Compound, Symmetry, Functional, Effective mass of electrons [m0]
Sr(BH4)2, Fmm2, ML-r²SCAN, 0.8
NaH₃F₄, "R3̄c, no. 167", ML-r²SCAN, 0.6
Ni₃ZrS₂F₆, "P3̄m1, no. 164", ML-r²SCAN, 3
TlIF₆, "R3̄, no. 148", ML-r²SCAN, 1.9
Cs₂KNpF₆, "R3̄m, no. 166", ML-r²SCAN, 0.5
C4H7PO2S, P212121, ML-r²SCAN+rVV10, 4
Cs₂VI₄Br₂, "P1̄, no. 2", ML-r²SCAN+U+rVV10, 3
Cs₂SbO(OH)₅, "P1̄, no. 2", ML-r²SCAN, 0.5
La2MgZrO6, P21/c, ML-r²SCAN, 3
MgPbO₃, "C2/c, no. 15", "ML-r²SCAN+rVV10, without spin-orbit coupling, over all directions", 0.3
HgCu2Ge2Si4Se2, P-3m1, "ML-HSE06 with spin-orbit coupling where it matters, over all directions", 0.23
K₃Na₂TlBr₆, "C2/m, no. 12", ML-r²SCAN+rVV10, 0.8
Mg₂SeS, "R3m, no. 160", ML-r²SCAN+rVV10, 0.26
C₁₁H₁₀Tb₂O₂, "P2₁, no. 4", ML-r²SCAN+rVV10, 4
ZnC₂O₄Cl₄H₆, "C2/m, no. 12", ML-r²SCAN+rVV10, 4
Sr₂BiCrO₆, "P2₁/m, no. 11", ML-r²SCAN+U, 0.7